Approximate values from a learned model:

At the ML-r²SCAN level, a dilute Ag solute in Pt (space group Fm-3m) shows an enthalpy of solution from the pure element of 0.06 eV.

According to ML-HSE06 + SOC, ZnO/Mg0.25Cd0.25Zn0.5O on ZnO(0001) (remark: this method failed a lab check) has a conduction-band edge of Mg0.25Cd0.25Zn0.5O above that of ZnO of -0.25 eV.

According to ML-r²SCAN, the (103) surface of BaPd2In5 (space group Immm) has a S adsorption energy (r2SCAN) of -1.36 eV.

According to ML-r2SCAN+rVV10, non-crystalline Al27.7Nb8.8O63.5 (remark: a learned potential made the glass) has an energy of formation ΔE_f of -3.12 eV per atom.

According to ML-r2SCAN+rVV10, monoclinic ZnWO4(010)/trigonal SiO2(01-11), coincidence cell 3 (remark: this method failed a lab check) has a work of interfacial separation of 1.53 J/m2.

At the ML-r²SCAN level, CsKSnF6 (space group P312) shows a m_h of 29.4 m₀.

At the ML-r2SCAN+rVV10 level, a neutral Sn vacancy in SrSnAs2 (space group I4/mcm) (Sn-rich) shows a defect formation energy of 2.03 eV.

At the ML-r2SCAN+rVV10 with HSE06 band edges level, a cubic LiZnP(110)/rhombohedral RbTmS2(10-14) junction (remark: 4f levels left out) shows a valence-band edge of LiZnP above that of RbTmS2 of 1.59 eV.

According to ML-r²SCAN, U3N5 (space group C2/m) has an E_f of -1.62 eV per atom.

At the ML-r2SCAN+rVV10 level, cubic BN(111)A/rhombohedral B(10-11), coincidence cell 4 (remark: this method failed a lab check) shows a work of interfacial separation of 4.77 J/m2.

According to ML-r²SCAN, aluminum containing dissolved gold at 500 kelvin has a Gibbs free energy of grain boundary segregation of -0.45 eV.

At the ML-r2SCAN+rVV10 level, the (100) surface of KP7 (space group Pbcm) (from the bulk band edges) shows an ionization energy of 4.60 eV.